Surrogate-model predictions

1. Fd-3m SrPd2(110) on Fm-3m TiC(100): ML-predicted r²SCAN+rVV10 work of separation 2.21 J/m²
2. cubic TaC(100)/cubic LaSn3(100) interface: ML-predicted r²SCAN+rVV10 work of separation 1.49 J/m²
3. Cmcm ZrGe2(010) on P6/mmm Li3N(11-20): ML-predicted r²SCAN+rVV10 (remark: this method failed a lab check: work of separation) work of separation 2.14 J/m²
4. tetragonal WSi2(110)/tetragonal TiAl3(001) interface: ML-predicted r²SCAN+rVV10 work of separation 4.06 J/m²
5. Ibam Ti6Ge5(010) on P6/mmm YSi2(10-10): ML-predicted r²SCAN+rVV10 work of separation 2.47 J/m²
6. tetragonal MgSiAs2(001)/orthorhombic Sb2Se3(100) interface: ML-predicted r²SCAN+rVV10 work of separation 0.69 J/m²
7. hexagonal ZrNi3(0001)/orthorhombic BaAg2(011) interface: ML-predicted r²SCAN+rVV10 work of separation 2.05 J/m²
8. P4/nmm ZrS(001) on P63/mmc BN(0001): ML-predicted r²SCAN+rVV10 (remark: this method failed a lab check: work of separation) work of separation 0.4 J/m²